ML-r2SCAN predicts that Ag3 S8 Y3 (space group Immm, no. 71) has a bulk modulus K of 66 GPa.